A V_{O} center in Sr3Lu6Al2H12O10 (space group P-3m1, trigonal) was studied in ML-HSE06 (remark: further charges may be stable), where its (+/0) CTL above the VBM equals 1.6 eV.
Within ML-r2SCAN, CuAlS2 (space group I-42d) is found to have a r2SCAN electronic dielectric constant of 6.0.
Within ML-r2SCAN, Ge3TeS2 (space group P3m1, trigonal) is found to have a r2SCAN electronic dielectric constant of 24.
Within ML-r2SCAN+rVV10, the MnCl2 homobilayer (remark: this method failed a lab check) is found to have a work of separation of 0.19 J/m2.